Provenance: each value below was estimated by a machine-learned model emulating the named method, and none was calculated or measured. Some random noise has been added.

For the magnesium-on-Si substitution at an interface site in the YGe/Si(001) stack (remark: an idealized interface), the ML-r²SCAN segregation energy (dopant energy at the best interface site minus that inside the semiconductor) is -2.7 eV.
Next is the Sb4V cluster in diamond cubic Si (Fd-3m) after capturing an extra hafnium atom between lattice sites, where ML-HSE puts the trapping energy (energy released when the neutral cluster binds one more neutral interstitial) at about 1.39 eV.
In the case of a single nitrogen interstitial bound to a complex of one vacancy and one P on adjoining lattice sites in diamond-cubic Ge (Fd-3m), the trapping energy (energy released when the neutral cluster binds one more neutral interstitial) from ML-HSE is 3.12 eV.
ML-r²SCAN minimum segregation energy (interface minus semiconductor interior, at the most favourable site) for one phosphorus atom in place of a host Si atom at the interface of SiGe(110) with an overlayer of LaSn<sub>3</sub> (remark: an idealized interface): -1.16 eV.
The table lists the ML-HSE binding energy (positive if they attract) (between neutral defects) for interstitial Al next to interstitial Ni in wurtzite GaN (P63mc) as 1.2 eV.
The relaxed film-substrate work of separation for Cd(0001) on Ti<sub>2</sub>N(110) (anti-rutile type) with sulfur at an areal density of 3.6 nm^-2 trapped beneath the film (remark: not checked against measurements), according to ML-r²SCAN, is 1.0 J/m^2.
